A fitted model's guesses

an ML model of a learned potential predicts that amorphous Si63Al37 oxynitride with 7% N has a ρ of 2.5 g cm⁻³.
ML-r2SCAN with HSE06 band edges gives the Re₃B/Ge (111) interface (remark: this method failed a lab check) an Ec − EF at the interface of 0.6 eV.
an ML model of a dielectric-dependent hybrid + spin-orbit coupling gives PbTiO3/PbGeO3 on LSAT(001) (remark: this method failed a lab check) a CBM of the second layer relative to the first layer of -1.8 eV.
ML-r2SCAN+rVV10 gives TaB₂ (101̄2) grown on As (0001), fit 2 (remark: this method failed a lab check) a work of separation (WoS) of 2.1 J/m2.